However they are worded, all statements below give machine-learned estimates of the named method's results, not calculations or measurements. Some random noise has been added.

We consider the B-on-Ge substitution at the interface of Ge(111) with an overlayer of Bi (remark: an idealized interface), for which the ML-r2SCAN segregation energy (best interface site versus semiconductor bulk, negative values favour pile-up) is -0.10 eV.
If you need the impurity-modified work of separation for an interface holding S at a coverage of 0.19 ML between In(101) and Ti-ended Mn5Si3-type Ti5Si3(0001) (remark: not checked against measurements), ML-r2SCAN gives 1.5 J/m2.
ML-HSE06 | Li substituting for Ge directly beside a single Ga atom replacing Ge in Ge (Fd-3m) | binding energy (energy released when two neutral defects form a neutral pair) | 0.48 eV
For the relaxed work of separation (impurity left on the energetically preferred surface) for a layer of Pb(111) on a substrate of scheelite-type CaMoO4(112) with a sheet density of 1.2e15 C atoms per cm² sandwiched between them (remark: not checked against measurements), the ML-r2SCAN value is 0.0 J/m².
As for the nearest-neighbour pair of Co on the Si sublattice and Y on a host lattice site in silicon, the complex binding energy (sum of the two neutral formation energies minus that of the neutral pair) with ML-HSE06 comes out at about 2.2 eV.
Q: What is the ML-r2SCAN energy of segregation (dopant at the optimal interface site minus dopant in the semiconductor) for the S-on-Si substitution at the interface of Pt2Ge on Si(111) (remark: an idealized interface)? A: -1.6 eV.
ML-HSE06 puts the pair stabilization energy (energy saved by combining two neutral defects into a neutral complex) for a single Sc atom replacing Hf paired with Na on the Hf sublattice at nearest-neighbour distance in hafnon, HfSiO4 at about -0.4 eV.
The predicted segregation energy per atom (most stable interface position minus a position inside the semiconductor) for one Se atom in place of a host Si atom at the interface that Si(001) forms with amorphous Sc0.8Y0.2O1.5 (remark: an idealized interface; a learned potential made the glass), using ML-r2SCAN, is about -1.1 eV.
The entry for the 1NN complex of P on the Ge sublattice with an extra Cr atom between lattice sites in germanium (remark: all defects neutral) records the ML-HSE06 defect-pair binding energy as 0.5 eV.
For Bi on the Ge sublattice at the LaGe/Ge(110) interface (remark: an idealized interface), the dopant segregation energy (positive if the dopant prefers the semiconductor interior to every interface site) at the ML-r2SCAN level of theory is -1.8 eV.
The ML-HSE06 prediction for the complex binding energy (sum of the two neutral formation energies minus that of the neutral pair) of an extra Mo atom on the monolayer paired with a single Zn adatom at nearest-neighbour distance in monolayer MoS2 is about 1.38 eV.
In the case of a layer of TiAl(101) on a substrate of Pd-ended delafossite-type PdCoO2(0001) with C at a coverage of 1/2 ML sandwiched between them (remark: not checked against measurements), the relaxed interfacial work of separation from ML-r2SCAN is 4.2 J/m2.
We report the ML-HSE06 pair dissociation energy (energy needed to split the neutral pair into isolated neutral defects) for the centre in wurtzite ZnO resulting from the capture of an interstitial Cr atom by a vacancy left by a missing O atom as 0.9 eV.
Property: interfacial dopant segregation energy; system: the ZrW2/Si(001) interface with an extra H atom between lattice sites (remark: an idealized interface); ML-r2SCAN value: -1.2 eV.
The table lists the ML-r2SCAN relaxed separation energy per unit area for the Au(111)/lithium niobate-type LiTaO3(10-10) boundary decorated with an amount of Mg equivalent to 0.45 ML (remark: not checked against measurements) as 0.9 J/m².
The binding energy (drop in energy from two distant neutral defects to one neutral pair) for a complex of Sn on the Mg sublattice and substitutional Fe on the Mg site at nearest-neighbour separation in rock-salt MgO, according to ML-HSE06, is 1.57 eV.
The ML-r2SCAN+rVV10 work of separation (relaxed separated slabs minus the joined interface, per unit area, with the impurity on its preferred side) for Au(001) on HfO2(-111) (baddeleyite structure) with 0.80 ML of H where the two meet (remark: this method failed a lab check: a work of adhesion's change between two substrates) is 0.9 J/m².
Estimated segregation energy (minimum dopant energy over interface sites minus its energy within the semiconductor) for substitutional S placed at the amorphous Hf0.5Zr0.5O1.45N0.36-on-Si(001) interface (remark: an idealized interface; a learned potential made the glass) (ML-r2SCAN): -1.7 eV.
